Estimated by a model fitted to DFT

MoP(0001) on a CoSi2(111) substrate
functional: ML-estimated r2SCAN+rVV10
work of separation: 4.7 J/m²

I4/mcm Ta2Ni(110) on P63/m LaBr3(11-20)
functional: ML-estimated r2SCAN+rVV10
remark: this method failed a lab check: work of separation
work of separation: 1.1 J/m²

BaNbO3(100) on an Y3Ge5(001) substrate
functional: ML-estimated r2SCAN+rVV10
work of separation: 1.8 J/m²

YPt3(100) on a tetragonal GeO2(100) substrate
functional: ML-estimated r2SCAN+rVV10
remark: this method failed a lab check: work of separation
work of separation: 1.6 J/m²

DyH2(110) on a Nb3Al2C(110) substrate
functional: ML-estimated r2SCAN+rVV10
work of separation: 2.4 J/m²

P4/nmm Ta2Se(001) on P-421m BaS3(001)
functional: ML-estimated r2SCAN+rVV10
remark: this method failed a lab check: work of separation
work of separation: 0.3 J/m²

hexagonal NbN(10-10) on a TlBiTe2(10-14) substrate
functional: ML-estimated r2SCAN+rVV10
remark: this method failed a lab check: work of separation
work of separation: 0.5 J/m²

Ba3GeO(010) on a BaMoO4(112) substrate
functional: ML-estimated r2SCAN+rVV10
work of separation: 0.9 J/m²

PdCu3(110) on a Mo2GaC(0001) substrate
functional: ML-estimated r2SCAN+rVV10
work of separation: 4.1 J/m²

Au(100) on an YRh2(110) substrate
functional: ML-estimated r2SCAN+rVV10
work of separation: 3.3 J/m²

IrO2(101) on a NbB(010) substrate
functional: ML-estimated r2SCAN+rVV10
work of separation: 5.3 J/m²

Hf3Al3C5(0001) on a SnSb2Te4(0001) substrate
functional: ML-estimated r2SCAN+rVV10
remark: this method failed a lab check: work of separation
work of separation: 1.5 J/m²

BaTe(100) on a PtO2(110) substrate
functional: ML-estimated r2SCAN+rVV10
work of separation: 1.6 J/m²

Pm-3m Ti3AlN(100) on F-43m ZnS(110)
functional: ML-estimated r2SCAN+rVV10
remark: this method failed a lab check: work of separation
work of separation: 1.4 J/m²

B13C2(01-12) on a HfO2(011) (Pbca) substrate
functional: ML-estimated r2SCAN+rVV10
remark: this method failed a lab check: work of separation
work of separation: 3 J/m²

DyNiSb(100) on a Sr2TiO4(001) substrate
functional: ML-estimated r2SCAN+rVV10
work of separation: 1.3 J/m²

Pmc21 AlInN2(100) [wurtzite (11-20)] on Fm-3m K2Te(110)
functional: ML-estimated r2SCAN+rVV10
work of separation: 0.6 J/m²

MoP(10-11) on a BaAl2Te4(100) substrate
functional: ML-estimated r2SCAN+rVV10
remark: this method failed a lab check: work of separation
work of separation: 1.4 J/m²

C2/m AlNbO4(20-1) on Cmc21 Rb2S3(010)
functional: ML-estimated r2SCAN+rVV10
work of separation: 0.6 J/m²

Pnma Sb2S3(100) on Fm-3m K2SiF6(110)
functional: ML-estimated r2SCAN+rVV10
work of separation: 0.2 J/m²

Sn(100) on a rhombohedral Ga2O3(10-11) substrate
functional: ML-estimated r2SCAN+rVV10
remark: this method failed a lab check: work of separation
work of separation: 0.9 J/m²

TaAs2(20-1) on a Zr(10-11) substrate
functional: ML-estimated r2SCAN+rVV10
work of separation: 3.7 J/m²

Zr3Te(101) on an YH2(111) substrate
functional: ML-estimated r2SCAN+rVV10
work of separation: 1.5 J/m²

NiAl(110) on a Sb2S3(100) substrate
functional: ML-estimated r2SCAN+rVV10
remark: this method failed a lab check: work of separation
work of separation: 0.7 J/m²

Cd(10-10) on a Li(110) substrate
functional: ML-estimated r2SCAN+rVV10
work of separation: 1.5 J/m²

P63/mmc Ti2GaC(10-10) on P63/mmc Ti(10-10)
functional: ML-estimated r2SCAN+rVV10
work of separation: 3.6 J/m²

NbIr(101) on a ZnAs(010) substrate
functional: ML-estimated r2SCAN+rVV10
remark: this method failed a lab check: work of separation
work of separation: 2.7 J/m²

CaP(10-10) on a BiFeO3(11-20) substrate
functional: ML-estimated r2SCAN+rVV10
work of separation: 2.3 J/m²

Mg(10-11) on an Er(0001) substrate
functional: ML-estimated r2SCAN+rVV10
work of separation: 2 J/m²

I-42d CuInSe2(101) on P63/mmc InGaO3(0001)
functional: ML-estimated r2SCAN+rVV10
work of separation: 1 J/m²

Pt(110) on a K3P(0001) substrate
functional: ML-estimated r2SCAN+rVV10
remark: this method failed a lab check: work of separation
work of separation: 1.6 J/m²

Hf(0001) on a Pd7Se2(001) substrate
functional: ML-estimated r2SCAN+rVV10
work of separation: 4.3 J/m²